Estimates, from a fitted model

# ML-estimated elastic constant c11 [gigapascals]; ML-estimated modulus of rigidity [GPa]; ML-estimated thermal conductivity [W/(m K)]; ML-estimated heat of formation [eV/atom]
Y₂HfTl₃SbS₈ | 80, 24.8, 0.65, -1.31
Zn(NO3)2 | 47, 11.4, 2.0, -0.63
cubic O₀.₂N₁.₈ (Pa3̄) | 10, 3.68, 1.9, 0.55
Ni3Xe2 | 100, 24.4, 13, -0.09
EuTi₀.₉₇Nb₀.₀₃O₃ (europium titanium niobium oxide) | 320, 100, 4.0, -3.46
PHO₃ | 56, 17.3, 2.7, -1.98
GdS₀.₉₂O₀.₀₈F | 180, 55, 2.3, -3.31
Ir0.8W0.2O2 | 370, 95, 27, -1.12
InMn₂ intermetallic | 150, 51, 13, 0.00
EuTi₀.₈₇Nb₀.₁₃O₃ (europium titanium niobium oxide) | 310, 94, 3.0, -3.43
NaCl₀.₉₅F₀.₀₅ | 50, 14.7, 4.8, -2.14
cubic KBr₀.₉₆Cl₀.₀₄ (Fm3̄m) | 36, 7.7, 2.9, -2.05
KNa₃AlF₇ (potassium sodium aluminum fluoride) | 80, 24.2, 1.8, -3.39
Ca₂.₉₉Mg₀.₀₁Fe₁.₉₄Al₀.₀₆Si₃O₁₂ | 290, 89, 7.3, -2.99
Na₅FeN₂O₉ | 73, 19.8, 1.8, -1.32
CsNaSn₂Br₆ (cesium sodium tin bromide) | 30, 7.2, 0.31, -1.28
potassium hexafluorostannate(IV) | 53, 13.9, 2.6, -2.98
Tl3SbSe3 | 31, 6.4, 0.32, -0.35
GaN0.96O0.04 (P63mc) | 350, 113, 69, -0.77
Ir₀.₉₄Sn₀.₀₆O₂ (iridium tin oxide) | 380, 96, 73, -0.90
F2 | 6.3, 3.52, 2.3, -0.22
Gd₇InGe₁₂Ru₄ | 180, 54, 3.2, -0.73
Ta₇Nb₈V₃Cr₃ intermetallic | 270, 58, 18, -0.02
Mn0.31Fe0.69 (Fm-3m) | 180, 80, 18, -0.01